## B1 Pd6 Si2 (P-62m)
ML-HSE06 results
estimated band-gap energy: 0.0 eV

## Ag3 C2 O6 (P-1), (001) slab
ML-r2SCAN+rVV10 results
ionisation energy: 6.1 eV

## orthorhombic YCuS2(100) with a cubic RuAl(110) overlayer, coincidence cell 2
ML-r2SCAN+rVV10 with HSE06 band edges results
remark: this method failed a lab check
Schottky barrier Φn: 0.9 eV

## Ta2Se/1L HfS2 junction
ML-r2SCAN+rVV10 results
unrelaxed interfacial cleavage energy: 0.4 J m⁻²